Neural-network predictions for known or invented materials (not first-principles results):

an ML model of a dielectric-dependent hybrid + SOC run on LaAlxSc1−xO3 (x = 0.75)/PbHfxTi1−xO3 (x = 0.25) heterojunction, coherently strained to (001)-oriented SrTi0.25Ge0.75O3 (remark: this method failed a lab check) finished: valence band offset (LaAl0.75Sc0.25O3 relative to PbHf0.25Ti0.75O3) = -1.13 eV
an ML model of a dielectric-dependent hybrid + SOC run on KNbO3/SrxPb1−xHfO3 (x = 0.5) heterojunction, coherently strained to (001)-oriented LaAl0.25Sc0.75O3 (remark: this method failed a lab check) finished: valence band offset (KNbO3 relative to Sr0.5Pb0.5HfO3) = -0.80 eV
an ML model of a dielectric-dependent hybrid + SOC run on LaAlxLu1−xO3 (x = 0.25)/KNbO3 heterojunction, coherently strained to (001)-oriented SrTiO3 (remark: this method failed a lab check) finished: valence band offset (LaAl0.25Lu0.75O3 relative to KNbO3) = 0.55 eV
an ML model of a dielectric-dependent hybrid + SOC run on SrTi0.75Ge0.25O3/CaHfO3 on KNbO3(001) (remark: this method failed a lab check) finished: valence band offset (SrTi0.75Ge0.25O3 relative to CaHfO3) = 0.65 eV
an ML model of a dielectric-dependent hybrid + SOC run on β-Al0.25In0.5Ga1.25O3/β-(AlxGa1−x)2O3 (x = 0.75) heterojunction, coherently strained to (−201)-oriented β-AlIn0.25Ga0.75O3 (remark: this method failed a lab check) finished: valence band offset (β-Al0.25In0.5Ga1.25O3 relative to β-Al1.5Ga0.5O3) = 0.77 eV
an ML model of a dielectric-dependent hybrid + SOC run on β-(InxGa1−x)2O3 (x = 0.125)/β-(AlxGa1−x)2O3 (x = 0.625) heterojunction, coherently strained to (−201)-oriented β-Al0.5In0.5GaO3 (remark: this method failed a lab check) finished: valence band offset (β-In0.25Ga1.75O3 relative to β-Al1.25Ga0.75O3) = 0.31 eV
an ML model of a dielectric-dependent hybrid + SOC run on SrxPb1−xSnO3 (x = 0.5)/KTaO3 heterojunction, coherently strained to (001)-oriented BaTiO3 (remark: this method failed a lab check) finished: valence band offset (Sr0.5Pb0.5SnO3 relative to KTaO3) = 0.63 eV
an ML model of a dielectric-dependent hybrid + SOC run on KTaO3/LaScO3 on KTa0.75Nb0.25O3(001) (remark: this method failed a lab check) finished: valence band offset (KTaO3 relative to LaScO3) = -0.12 eV
an ML model of a dielectric-dependent hybrid + SOC run on β-Al0.25Ga1.75O3/β-Lu0.5Ga1.5O3 on β-Al1.5In0.25Ga0.25O3(−201) (remark: this method failed a lab check) finished: valence band offset (β-Al0.25Ga1.75O3 relative to β-Lu0.5Ga1.5O3) = -0.24 eV
an ML model of a dielectric-dependent hybrid + SOC run on β-AlxIn1−xGaO3 (x = 0.75)/β-(AlxGa1−x)2O3 (x = 0.25) heterojunction, coherently strained to (010)-oriented β-Al1.5Ga0.5O3 (remark: this method failed a lab check) finished: valence band offset (β-Al0.75In0.25GaO3 relative to β-Al0.5Ga1.5O3) = 0.01 eV
an ML model of a dielectric-dependent hybrid + SOC run on YScO3/SrZrO3 heterojunction, coherently strained to (001)-oriented BaTiO3 (remark: this method failed a lab check) finished: valence band offset (YScO3 relative to SrZrO3) = 0.61 eV
an ML model of a dielectric-dependent hybrid + SOC run on KNb0.75Sb0.25O3/SrHfO3 on KTa0.25Nb0.75O3(001) (remark: this method failed a lab check) finished: valence band offset (KNb0.75Sb0.25O3 relative to SrHfO3) = 0.14 eV